# A fitted model's guesses for possibly hypothetical materials (not simulated directly)

Within ML-DFT (r2SCAN), Sr2NdVO6 (space group C2/m) is found to have an effective mass of electrons of 1.2 m_0.
The (100) facet of scandium gallium nitride (Sc3GaN) (space group Cmcm, no. 63) was studied in ML-r²SCAN+rVV10, where its surface energy γ equals 1.8 J/m^2.